compound	space group	system	method	remark	acceptor ionization energy (0/-) [eV]
Zn4O(AsO4)2	P21/c	Zn vacancy	ML-r2SCAN with HSE06 band edges	further charges may be stable	1.12
Ba3B2S6	C2/c, monoclinic	B-on-S antisite defect	ML-hybrid DFT (HSE06)	further charges may be stable	2.59
epsilon-gallium selenide	-	Sb on the Se site	ML-r2SCAN+rVV10 with HSE06 band edges	further charges may be stable	0.16
BaAgScS3	P21/m, monoclinic	Ni on the Sc site	ML-DD-RSH-CAM	further charges may be stable	0.09
ytterbium tantalate	P2/c, monoclinic	Mg on the Yb site	ML-hybrid DFT (HSE06)	further charges may be stable	0.88
Ag2SnSe2Te	Cmc21, orthorhombic	missing Te atom	ML-DD-RSH-CAM	further charges may be stable	0.62
Hf3TiBr4N4	P21/c, monoclinic	O on the Br site	ML-hybrid DFT (HSE06)	further charges may be stable	0.32
InAl3N4	Cm	Mg on In's site	ML-r2SCAN with HSE06 band edges	further charges may be stable	0.76